* fcc Pt, isolated Ir solute atom: ML-DFT-r2SCAN solution energy relative to the elemental solute 0.07 eV
* Ru4ZnB (Immm): ML-DFT-r2SCAN ΔHf -0.01 eV/atom
* Ca6Te6Mo4S7 (Iba2): ML-DFT-r2SCAN electronic contribution to the dielectric constant from r2SCAN 10.3
* Fm-3m RbI(110) grown on Fm-3m CaTe(100): ML-r²SCAN+rVV10 with HSE06 band edges barrier height for holes going from RbI to CaTe -2.02 eV
* YScGa(20-21) (P-62m): ML-RPBE RPBE adsorption energy of COOH -2.63 eV
* P6/mmm YSi2(10-11)/R-3c Al2O3(0001) interface: ML-r²SCAN+rVV10 (remark: this method failed a lab check) interface separation energy 1.12 J m⁻²
* I4_1/amd Zr9S2(001)/P6_3/mmc CrSb(10-10) interface: ML-r²SCAN+rVV10 (remark: this method failed a lab check) interface separation energy 2.83 J m⁻²
* BaNiIn (Pnma): ML-DFT-r2SCAN plasma frequency 2.78 eV
* Ti4Al14Fe16IrRh (P-6m2): ML-DFT-r2SCAN elastic shear modulus 74 GPa
* CaPoTa2O8 (C2): ML-DFT-r2SCAN elastic shear modulus 57 GPa
* Li18ZnNi3BIr4 (P4/m): ML-DFT-r2SCAN elastic shear modulus 23.6 GPa
* RaSrH2Cl2 (P4mm): ML-DFT-r2SCAN effective mass of electrons 0.53 m_e
* ordered Ta1.8Nb1.2C (Pmm2): ML-DFT-r2SCAN average linear thermal expansion coefficient at 300 K 5.0 ×10⁻⁶ K⁻¹
* Cu7O3 (P2/m): ML-r²SCAN+U average linear thermal expansion coefficient at 300 K 7.9 ×10⁻⁶ K⁻¹
* Sn(100)/1L ZrS2 junction: ML-r²SCAN+rVV10 with HSE06 band edges (remark: this method failed a lab check) n-type Schottky barrier 0.32 eV
* Ca2In2Te5(22-3) (C2): ML-r²SCAN+rVV10 surface formation energy 0.45 J m⁻²
* Ca2FeTaO6 (P21/m): ML-r²SCAN+U and HSE06 high-frequency dielectric constant ε∞ 4.60
* Mo2V2S11 (P2_1/c): ML-DFT-r2SCAN hole effective mass 3.5 m_e
* Ba3SnS5(100) (P4/mbm): ML-r²SCAN+rVV10 surface formation energy 0.60 J m⁻²
* amorphous Si0.69Ca0.23Y0.08O1.73: ML-r²SCAN+rVV10 (remark: a learned potential made the glass) E-modulus 70 GPa
* amorphous Co53B36W11: ML-DFT-r2SCAN (remark: a learned potential made the glass) material density 9.88 g cm⁻³
* RhY2O6 (P4_2/mnm), neutral oxygen vacancy, O-rich chemical potentials: ML-DFT-r2SCAN defect formation enthalpy ΔHf 1.37 eV
* Na3OsO4(OH)2 (P2_1/m): ML-DFT-r2SCAN ΔHf -1.46 eV/atom
* NiAs in contact with diamond(001): ML-r²SCAN with HSE06 band edges (remark: this method failed a lab check) n-type Schottky barrier 4.41 eV